These calculated values have been blurred a little, so none is exact

C in Fd-3m, Ge on C's site next to N on C's site; approximate HSE; complex binding energy (isolated defects minus complex) for Ge_C^{0} + N_C^{+1} -> (Ge_C–N_C)^{+1} 1.44 eV